Approximate values from a learned model for materials that may not exist:

orthorhombic Na₃VO₄ (Pmn2₁), (010)-oriented surface by ML-DFT-r2SCAN => VBM depth below vacuum 5.13 eV
SrZn5O6 (C2/m), (10-1) surface by ML-DFT-r2SCAN => VBM depth below vacuum 4.73 eV
NaHf2N3 (Cmc21), (001) surface by ML-DFT-r2SCAN => VBM depth below vacuum 4.03 eV
rhombohedral AlBr₃ (R3̄c), (101̄4)-oriented surface by ML-r2SCAN+rVV10 => VBM depth below vacuum 7.37 eV
orthorhombic SnS (P2₁2₁2₁), (110)-oriented surface by ML-DFT-r2SCAN => VBM depth below vacuum 5.11 eV
cubic MgZnCo₄S₈ (F4̄3m), (331)-oriented surface by ML-r2SCAN+rVV10 => VBM depth below vacuum 5.28 eV
Sr3Te2Se (P-3m1), (0001) surface by ML-r2SCAN+rVV10 => VBM depth below vacuum 4.70 eV
monoclinic CsNaMnAs₂O₆ (P2₁), (001)-oriented surface by ML-DFT-r2SCAN => VBM depth below vacuum 3.78 eV
tetragonal InAl₄N₅ (I4̄), (120)-oriented surface by ML-DFT-r2SCAN => VBM depth below vacuum 5.50 eV
orthorhombic MgK₂Te₂ (Pnma), (210)-oriented surface by ML-r2SCAN+rVV10 => VBM depth below vacuum 4.29 eV
tetragonal MgSiN₂ (I4₁/amd), (101)-oriented surface by ML-DFT-r2SCAN => VBM depth below vacuum 4.40 eV
tetragonal In₄BAs₅ (I4̄), (121)-oriented surface by ML-r2SCAN+rVV10 => VBM depth below vacuum 5.08 eV
Cu3VSe4 (Pmn21), (100) surface by ML-r2SCAN+rVV10 => VBM depth below vacuum 5.22 eV
ZnAl4As4Se (R3m), (11-20) surface by ML-DFT-r2SCAN => VBM depth below vacuum 5.62 eV
trigonal LiRa₄SbTe₃ (P3̄m1), (101̄5)-oriented surface by ML-r2SCAN+rVV10 => VBM depth below vacuum 3.64 eV
tetragonal YVO₄ (I4₁/a), (001)-oriented surface by ML-DFT-PBEsol => VBM depth below vacuum 7.42 eV